# Values estimated by a neural network for materials that may not exist

[an ML model of a dielectric-dependent hybrid with spin–orbit coupling] β-Al1.5In0.5O3/β-In0.25Ga1.75O3 heterojunction on β-Al0.25In0.5Ga1.25O3(010) (remark: this method failed a lab check): valence band offset of the first layer with respect to the second layer = -0.2 eV